Surrogate-model predictions

sinoite (Si2N2O), P_{Si}-Ni_{i} complex
functional: estimated HSE06
binding energy E_b (positive means attraction) for (P_{Si}–Ni_{i})^• from P_{Si}^• + Ni_{i}^×: 0.39 eV

h-BN, Re_{B}-Va_{B} complex
functional: ML-predicted HSE06
binding energy E_b (positive means attraction) for neutral defects: 5.58 eV

HfZrO4 in Pc, La_{Hf}-Cr_{i} complex, ordered alloy phase
functional: ML-HSE06
binding energy E_b (positive means attraction) for neutral defects: 3.5 eV

MgO in Fm-3m, Ca on Mg's site next to interstitial Cr
functional: estimated HSE06
binding energy E_b (positive means attraction) for (Ca_{Mg}–Cr_{i})^•• from Ca_{Mg}^× + Cr_{i}^••: 0.12 eV

zinc-blende SiGe, As_{Ge}-As_{Si} complex, ordered alloy phase
functional: ML-predicted HSE06
binding energy E_b (positive means attraction) for (As_{Ge}–As_{Si})^•• from As_{Ge}^• + As_{Si}^•: -0.57 eV

hexagonal GaN, Sn_{Ga}-Cl_{i} complex
functional: ML-HSE06
binding energy E_b (positive means attraction) for (Sn_{Ga}–Cl_{i})^•• from Sn_{Ga}^• + Cl_{i}^•: -0.61 eV

2H-AlN, O_{i}-O_{i} complex
functional: estimated HSE06
binding energy E_b (positive means attraction) for (O_{i}–O_{i})^•• from O_{i}^• + O_{i}^•: 0.41 eV

alpha-quartz SiO2 in P3221, Si on O's site next to interstitial O
functional: estimated HSE06
binding energy E_b (positive means attraction) for (Si_{O}–O_{i})^× from Si_{O}^× + O_{i}^×: 5.43 eV

alpha-Al2O3 in R-3c, Be_{Al}-P_{O} complex
functional: surrogate HSE06
binding energy E_b (positive means attraction) for (Be_{Al}–P_{O})′ from Be_{Al}′ + P_{O}^×: 0.59 eV

CuAu-I ordered InGaAs2 in P-4m2, La on In's site next to Mg on In's site, an ordered alloy
functional: ML-predicted HSE06
binding energy E_b (positive means attraction) for (La_{In}–Mg_{In})′ from La_{In}^× + Mg_{In}′: 0.01 eV

tetragonal SrTiO3 in I4/mcm, Re on Sr's site next to interstitial Mn
functional: ML-HSE06
binding energy E_b (positive means attraction) for Fermi level at the host's own trapped hole's level: -0.45 eV

m-ZrO2, Ba_{Zr}-Ta_{Zr} complex
functional: ML-estimated HSE06
binding energy E_b (positive means attraction) for (Ba_{Zr}–Ta_{Zr})′′ from Ba_{Zr}′′ + Ta_{Zr}^×: 0.17 eV

monoclinic HfO2, Li_{Hf}-F_{i} complex
functional: ML-HSE06
binding energy E_b (positive means attraction) for Fermi energy at the conduction band edge: -0.07 eV

rutile GeO2, C_{O}-Mn_{Ge} complex
functional: ML-estimated HSE06
binding energy E_b (positive means attraction) for (C_{O}–Mn_{Ge})^••••• from C_{O}^•••• + Mn_{Ge}^•: 1.42 eV

zircon (ZrSiO4), P_{O}-Na_{i} complex
functional: ML-HSE06
binding energy E_b (positive means attraction) for (P_{O}–Na_{i})^•••• from P_{O}^••• + Na_{i}^•: -0.53 eV

bixbyite Y2O3, B at the Y position complexed with an interstitial vanadium atom
functional: surrogate HSE06
binding energy E_b (positive means attraction) for Fermi energy at the conduction band edge: 1.67 eV

rutile TiO2 in P42/mnm, F on O's site next to Mg on Ti's site
functional: ML-predicted HSE06
binding energy E_b (positive means attraction) for (F_{O}–Mg_{Ti})^• from F_{O}^• + Mg_{Ti}^×: 0.36 eV

InGaZnO4 in P2/m, As on In's site next to W on In's site, an ordered alloy
functional: surrogate HSE06
binding energy E_b (positive means attraction) for (As_{In}–W_{In})^••• from As_{In}^• + W_{In}^••: 0.13 eV

diamond-cubic Ge in Fd-3m, Ga on Ge's site next to interstitial Co
functional: ML-predicted HSE06
binding energy E_b (positive means attraction) for neutral defects: 1.17 eV

4H-SiC, F_{C}-Na_{i} complex
functional: surrogate HSE06
binding energy E_b (positive means attraction) for (F_{C}–Na_{i})^•• from F_{C}^• + Na_{i}^•: 0.33 eV

HfSiO4 in I41/amd, Mg on Hf's site next to Mo on Si's site
functional: surrogate HSE06
binding energy E_b (positive means attraction) for (Mg_{Hf}–Mo_{Si})^•• from Mg_{Hf}^× + Mo_{Si}^••: 0.43 eV

C-type Sc2O3, W_{Sc}-Li_{i} complex
functional: ML-HSE06
binding energy E_b (positive means attraction) for neutral defects: 1.03 eV

wurtzite ZnO, Be_{Zn}-Na_{Zn} complex
functional: estimated HSE06
binding energy E_b (positive means attraction) for neutral defects: 0.99 eV

cubic In2O3, Cu_{In}-N_{O} complex
functional: surrogate HSE06
binding energy E_b (positive means attraction) for neutral defects: 2.61 eV